Calculated results with some random noise added

With approximate HSE, we obtain for the La_{Al}-Si_{Al} complex in corundum (Al2O3) a binding energy (positive if they attract) (La_Al(0) + Si_Al(-1) → La_Al–Si_Al(-1)) of 0.12 eV.

Calculations on the C_{Si}-Na_{i} complex in diamond cubic Si (Fd-3m) with approximate HSE yield a binding energy (positive if they attract) (C_Si(0) + Na_i(+1) → C_Si–Na_i(+1)) of -0.32 eV.

With approximate HSE, we obtain for the H_{i}-H_{i} complex in 2H-MoS2 a binding energy (positive if they attract) (between neutral defects) of 2.22 eV.

With approximate HSE, we obtain for the Be_{B}-Be_{B} complex in h-BN a binding energy (positive if they attract) (between neutral defects) of 0.17 eV.

Calculations on the V_{As}-H_{i} complex in zinc-blende GaAs with approximate HSE (remark: v_As–H_i can rearrange into a lower defect; v_As can rearrange into a lower defect) yield a binding energy (positive if they attract) (Fermi level at the valence band's top) of 1.75 eV.

Calculations on the Al_{Zr}-Cl_{O} complex in monoclinic ZrO2 with approximate HSE yield a binding energy (positive if they attract) (between neutral defects) of 5.78 eV.

Calculations on As on Te's site next to a vacancy of Te in zinc-blende CdTe (F-43m) with approximate HSE (remark: the host may rearrange around As_Te–v_Te(-1)) yield a binding energy (positive if they attract) (As_Te(-1) + v_Te(0) → As_Te–v_Te(-1)) of -0.07 eV.

With approximate HSE, we obtain for the Be_{Ga}-Li_{Ga} complex in hexagonal GaN (remark: the host may rearrange around Be_Ga–Li_Ga(+1)) a binding energy (positive if they attract) (Fermi level at the valence band's top) of 0.87 eV.